Task: estimate the ML-r2SCAN result for ordered Sc₀.₇₅Al₀.₂₅N (P4̄3m).
Answer: energy separation to the next conduction band 0.59 eV

Task: estimate the ML-r2SCAN result for Li₅MgSbO₆ (P3̄1c).
Answer: energy separation to the next conduction band 1.76 eV

Task: estimate the ML-r²SCAN+rVV10 result for BiIn₂AlSe₆ (R3m).
Answer: energy separation to the next conduction band 0.60 eV

Task: estimate the ML-r2SCAN result for Cd₄Sn₂Bi₂O₁₁ (Pm).
Answer: energy separation to the next conduction band 0.78 eV